ML-DFT-r2SCAN predicts that Pb2ZnSi2O7 (P42/mnm) has a bulk modulus K of 81 GPa.
an ML model of a dielectric-dependent hybrid+SOC predicts that the AgNb0.25Ta0.75O3/LaSc0.75Al0.25O3 heterojunction grown on SrTiO3(001) (remark: this method failed a lab check) has a CBO (second layer − the first layer) of 2.76 eV.
ML-r2SCAN+rVV10 predicts that LiCaSb (P4/nmm) has a shear modulus of 30.7 GPa.
ML-r2SCAN+rVV10 gives LiBi3S5 (C2/m) a hole effective mass of 0.68 m_e.
ML-HSE06+SOC predicts that the Ge0.875Si0.125/ZnSe heterojunction grown on GaAs(001) (remark: this method failed a lab check) has a VBO (first layer − the second layer) of 1.44 eV.
ML-DFT-r2SCAN predicts that Ge at infinite dilution in tetragonal Sb (I4/mmm, #139) has a solution enthalpy referenced to the pure solute element of 0.27 eV.
ML-DFT-r2SCAN predicts that the (2-1-12) surface plane of trigonal W3SiN5 (P312, #149) has a H2O adsorption energy (r2SCAN) of -1.27 eV.
ML-DFT-r2SCAN predicts that the (201) surface plane of monoclinic Sr3NiAu (C2/m, #12) has a surface energy per unit area of 0.42 J m⁻².
an ML model of a dielectric-dependent hybrid+SOC gives the Na0.5K0.5NbO3/Sr0.5Ba0.5TiO3 heterojunction grown on K0.5Ag0.5SbO3(001) (remark: this method failed a lab check) a CBO (second layer − the first layer) of 0.46 eV.
ML-DFT-HSE06 predicts that BaIr2Pb2 (P21/c) has an estimated bandgap of 0.00 eV.
ML-r2SCAN+U predicts that rhombohedral Sr2Ca2VCo3O11 (R3m, #160) (at a temperature of 300 K) has an isotopically pure κ_ph of 2.38 W m⁻¹ K⁻¹.
ML-r2SCAN+rVV10 with HSE06 band edges gives a missing aluminum atom in rhombohedral BiAlSe3 (R3m, #160) (at the defect's most favorable μ limit) (remark: further charges may be stable) a defect formation energy E^f for a mid-gap Fermi level of 0.17 eV.